Estimated by a model fitted to DFT

ML-predicted r2SCAN+rVV10 run on Ru5Si3(110) [Pbam]/CoGe2(111) [Cmce] finished: work of separation = 3.49 J m-2
ML-predicted r2SCAN+rVV10 run on Nb3Si2(100) [P4/mbm]/CaAgAs(10-10) [P-62m] (remark: this method failed a lab check: work of separation) finished: work of separation = 2.31 J m-2
ML-predicted r2SCAN+rVV10 run on Cu(111) [Fm-3m]/NaBr(110) [Fm-3m] (remark: this method failed a lab check: work of separation) finished: work of separation = 0.47 J m-2
ML-predicted r2SCAN+rVV10 run on CsBr(110) [Pm-3m]/ZnP2(001) [P43212] finished: work of separation = 0.3 J m-2
ML-predicted r2SCAN+rVV10 run on W(110) deposited on Ti-terminated Ti2SC(0001) (211 MAX structure) (remark: this method has passed no lab check, and failed one on pairs that react) finished: work of separation = 4.99 J m-2
ML-predicted r2SCAN+rVV10 run on Nd(0001) [P63/mmc]/NbAs2(20-1) [C2/m] finished: work of separation = 2.93 J m-2
ML-predicted r2SCAN+rVV10 run on HoHg(110) [Pm-3m]/Sr3SiO(100) [Pnma] (remark: this method failed a lab check: work of separation) finished: work of separation = 1.33 J m-2
ML-predicted r2SCAN+rVV10 run on R-3 MgPSe3(0001) on R3m MoS2(0001) finished: work of separation = 0.27 J m-2
ML-predicted r2SCAN+rVV10 run on Cs2S(100) [Pnma]/Y3GaO6(110) [Cmc21] finished: work of separation = 0.67 J m-2
ML-predicted r2SCAN+rVV10 run on NbPd3(112) [I4/mmm]/BeSiN2(100) [Pna21] (remark: this method failed a lab check: work of separation) finished: work of separation = 3.33 J m-2
ML-predicted r2SCAN+rVV10 run on Pt(001) deposited on B-terminated TiB2(0001) (aluminium diboride structure) (remark: this method has passed no lab check, and failed one on pairs that react) finished: work of separation = 5.07 J m-2
ML-predicted r2SCAN+rVV10 run on Im-3m Mo(100) on P-3m1 Ag2F(10-10) finished: work of separation = 3 J m-2
ML-predicted r2SCAN+rVV10 run on Mo2C(101) [Pbcn]/PtTe2(0001) [P-3m1] finished: work of separation = 2.09 J m-2
ML-predicted r2SCAN+rVV10 run on Fddd InOF(101) on F-43m CuI(110) finished: work of separation = 0.39 J m-2
ML-predicted r2SCAN+rVV10 run on Pmn21 Cu3PSe4(010) on Fm-3m Cs2ZrCl6(111) finished: work of separation = 0.23 J m-2
ML-predicted r2SCAN+rVV10 run on ZrGe2(010) [Cmcm]/CuGaS2(110) [I-42d] (remark: this method failed a lab check: work of separation) finished: work of separation = 1.62 J m-2
ML-predicted r2SCAN+rVV10 run on CuPd(110) deposited on CdF2(110) (fluorite structure) (remark: this method failed a lab check: a work of adhesion's change between two substrates) finished: work of separation = 1.2 J m-2
ML-predicted r2SCAN+rVV10 run on Ca(001) deposited on PbWO4(101) (scheelite structure) (remark: this method failed a lab check: a work of adhesion's change between two substrates) finished: work of separation = 1.19 J m-2
ML-predicted r2SCAN+rVV10 run on GaSb(110) [F-43m]/NiFe2O4(100) [Imma] [spinel (110)] finished: work of separation = 1.48 J m-2
ML-predicted r2SCAN+rVV10 run on Hf3AlN(021) [Cmcm]/Ta2N(10-10) [P-31m] finished: work of separation = 3.98 J m-2
ML-predicted r2SCAN+rVV10 run on ZrC(100) [Fm-3m]/SrS(100) [Fm-3m] (remark: this method failed a lab check: work of separation) finished: work of separation = 0.61 J m-2
ML-predicted r2SCAN+rVV10 run on Pm-3m Ca3PN(110) on P213 ZrOS(110) finished: work of separation = 1.3 J m-2
ML-predicted r2SCAN+rVV10 run on P63/mmc Tb(0001) on I4/mmm TiH2(112) finished: work of separation = 2.79 J m-2
ML-predicted r2SCAN+rVV10 run on Bi2O2Se(112) [I4/mmm]/ThO2(110) [Fm-3m] finished: work of separation = 1.14 J m-2
ML-predicted r2SCAN+rVV10 run on Ba3P14(010) [P21/c]/Ca3SnO(110) [Pm-3m] finished: work of separation = 0.9 J m-2
ML-predicted r2SCAN+rVV10 run on Ti(0001) deposited on BeAl2O4(101) (olivine structure) (remark: this method failed a lab check: a work of adhesion's change between two substrates) finished: work of separation = 2.62 J m-2
ML-predicted r2SCAN+rVV10 run on CsPbBr3(010) [Pnma]/In4Se3(100) [Pnnm] finished: work of separation = 0.49 J m-2
ML-predicted r2SCAN+rVV10 run on La(111) on Si-ended Mo3Si(110) (A15 structure) (remark: this method has passed no lab check, and failed one on pairs that react) finished: work of separation = 2.88 J m-2
ML-predicted r2SCAN+rVV10 run on P-62m Pt2Ge(11-21) on R-3 CaPdF6(01-12) (remark: this method failed a lab check: work of separation) finished: work of separation = 0.86 J m-2
ML-predicted r2SCAN+rVV10 run on NbGa3(001) [I4/mmm]/BaTe3(001) [P-421m] (remark: this method failed a lab check: work of separation) finished: work of separation = 1.43 J m-2
ML-predicted r2SCAN+rVV10 run on NiSb2(010) [Pnnm]/Cu2ZnGeS4(001) [I-42m] (remark: this method failed a lab check: work of separation) finished: work of separation = 0.64 J m-2
ML-predicted r2SCAN+rVV10 run on AlTaO4(001) [Pbcn]/VS4(010) [C2/c] finished: work of separation = 0.32 J m-2